Task: estimate the ML-r2SCAN+U result for Cu2 Mg1 O8 P2 (space group P$\bar{1}$).
Answer: formation enthalpy -2.2 eV/atom

Task: estimate the ML-r2SCAN+rVV10 with HSE06 band edges result for the Ir(111)/zircon-structured YPO$_{4}$(100) interface.
Answer: electron Schottky barrier 4.2 eV

Q: What does ML-r2SCAN meta-GGA give for As1 S4 Sm1 (space group I4$_{1}$/acd)?
A: The effective mass of holes is 1.6 m0.

Q: What does ML-r2SCAN meta-GGA give for the (001) surface of Ir2Zn3 (space group I4/mmm)?
A: The E$_{surf}$ is 0.9 J/m^2.

Task: estimate the ML-r2SCAN meta-GGA result for Ge1 La2 Pt1 Si1 (space group Amm2).
Answer: unscreened plasma frequency 2.6 eV

Task: estimate the ML-r2SCAN+rVV10 with HSE06 band edges result for MgGeP$_{2}$(001) [I$\bar{4}$2d] with a CuScS$_{2}$(11$\bar{2}$0) [P3m1] overlayer.
Answer: VBO (CuScS$_{2}$ − MgGeP$_{2}$) -0.1 eV

Task: estimate the ML-r2SCAN meta-GGA result for Ag2 Al1 Ga1 Se4 (space group I$\bar{4}$).
Answer: shear elastic modulus 16 GPa

Q: What does ML-r2SCAN meta-GGA give for a neutral fluorine monovacancy (V$_{F}$) in F8 In2 Se6 Sr7 (space group C2/m) (fluorine-rich environment)?
A: The energy of formation is 5.9 eV.

Task: estimate the ML-r2SCAN with HSE06's shift result for amorphous La63Bi37 oxide (remark: a learned potential made the glass; this method failed a lab check).
Answer: estimated Tauc gap energy E$_{T}$ 3.4 eV

Task: estimate the ML-r2SCAN meta-GGA result for an Al2 B2 Fe3(111) slab (space group Cmmm).
Answer: WF 4.8 eV

Q: What does ML-HSE06 hybrid DFT give for the (101) surface of NaNH2 (space group Fddd) (from the bulk band edges)?
A: The valence band maximum below the vacuum level is 5.0 eV.

Q: What does ML-r2SCAN meta-GGA give for a-SiBON (32.7 at.% Si, 8.2 at.% B, 21.9 at.% O and 37.2 at.% N) (remark: a learned potential made the glass)?
A: The low-frequency dielectric constant is 6.3.

Q: What does ML-HSE06+SOC give for the GaPSb (Sb content 68.75%)/MgSeTe (Te content 6.25%) heterojunction grown on InP(110) (remark: this method failed a lab check)?
A: The CBO (MgSe$_{0.9375}$Te$_{0.0625}$ − GaP$_{0.3125}$Sb$_{0.6875}$) is 0.3 eV.

Q: What does ML-HSE06 hybrid DFT give for ordered Ge$_{0.5}$Si$_{0.5}$Te$_{2}$ (space group I222)?
A: The estimated band gap is 0.6 eV.

Task: estimate the ML-r2SCAN meta-GGA result for Cd4GeSe6 (space group C2).
Answer: shear elastic modulus 16 GPa

Q: What does ML-r2SCAN meta-GGA give for Ni1 Pd2 Te2 (space group P6$_{3}$/mmc)?
A: The unscreened plasma frequency is 4.5 eV.